Machine-learning estimates, not calculations

With estimated r2SCAN+rVV10, we obtain for molybdenum trioxide (100) on top of tetragonal barium titanate (110) an ideal work of separation of 0.41 J m-2.
Calculations on TbMg(100) on top of TmIn3(110) with estimated r2SCAN+rVV10 yield an ideal work of separation of 2.33 J m-2.
Calculations on hafnium germanate (112) with a ruthenium aluminide (110) overlayer with estimated r2SCAN+rVV10 (remark: this method failed a lab check: a work of adhesion's change between two substrates) yield an ideal work of separation of 2.23 J m-2.
With estimated r2SCAN+rVV10, we obtain for niobium monoxide (100) on top of molybdenum diboride (10-11) an ideal work of separation of 4.81 J m-2.
Calculations on vanadium monoboride (010) on top of Mn2Au(001) with estimated r2SCAN+rVV10 yield an ideal work of separation of 4.4 J m-2.
Calculations on VTc(100) on top of CaGeN2(001) with estimated r2SCAN+rVV10 (remark: this method failed a lab check: work of separation) yield an ideal work of separation of 3.07 J m-2.
With estimated r2SCAN+rVV10, we obtain for barium zinc oxysulfide (001) on top of BiCuS2(001) an ideal work of separation of 0.67 J m-2.
With estimated r2SCAN+rVV10, we obtain for P6/mmm HfB2(10-11) on R-3m Bi2Se3(0001) (remark: this method failed a lab check: work of separation) an ideal work of separation of 1.14 J m-2.
With estimated r2SCAN+rVV10, we obtain for Co2MnGe(110) on top of cesium hexachlorostannate (110) (remark: this method failed a lab check: work of separation) an ideal work of separation of 0.96 J m-2.
With estimated r2SCAN+rVV10, we obtain for tantalum diantimonide (10-1) on top of rubidium selenide (111) (remark: this method failed a lab check: work of separation) an ideal work of separation of 0.39 J m-2.
With estimated r2SCAN+rVV10, we obtain for Pnma SrRuO3(010) on Pnma Sb2S3(101) (remark: this method failed a lab check: work of separation) an ideal work of separation of 1.33 J m-2.
Calculations on BaZrN2(001) on top of rhombohedral copper aluminum oxide (01-12) with estimated r2SCAN+rVV10 yield an ideal work of separation of 0.85 J m-2.
Calculations on copper(100) on top of YMg(100) with estimated r2SCAN+rVV10 yield an ideal work of separation of 2.63 J m-2.
With estimated r2SCAN+rVV10, we obtain for strontium yttrium oxide (100) on top of hexagonal cadmium sulfide (10-10) an ideal work of separation of 0.65 J m-2.
With estimated r2SCAN+rVV10, we obtain for Na2PtO2(010) on top of cesium hydride (100) an ideal work of separation of 0.54 J m-2.
With estimated r2SCAN+rVV10, we obtain for LuMg(100) on top of copper(100) an ideal work of separation of 3 J m-2.
With estimated r2SCAN+rVV10, we obtain for Fm-3m Cu(100) on I-42d CuBS2(110) (remark: this method failed a lab check: work of separation) an ideal work of separation of 1.18 J m-2.
With estimated r2SCAN+rVV10, we obtain for hafnium ditelluride (0001) on top of Ba2ZnBi2(110) (remark: this method failed a lab check: work of separation) an ideal work of separation of 0.51 J m-2.
With estimated r2SCAN+rVV10, we obtain for discandium carbide (0001) on top of Gd2BiO2(001) an ideal work of separation of 2.81 J m-2.
Calculations on Fd-3m LuIr2(100) on Fd-3m Y2Ti2O7(100) with estimated r2SCAN+rVV10 (remark: this method failed a lab check: work of separation) yield an ideal work of separation of 2.59 J m-2.
Calculations on Nb4AlC3(0001) on top of HfW2(110) with estimated r2SCAN+rVV10 yield an ideal work of separation of 4.67 J m-2.
Calculations on Pm-3n V3Sb(110) on I4/mmm VNi3(112) with estimated r2SCAN+rVV10 yield an ideal work of separation of 4.86 J m-2.
With estimated r2SCAN+rVV10, we obtain for arsenic telluride (001) on top of Sr2PdO3(001) an ideal work of separation of 0.41 J m-2.
Calculations on barium aluminate (0001) on top of Mg4Nb2O9(0001) with estimated r2SCAN+rVV10 yield an ideal work of separation of 2.96 J m-2.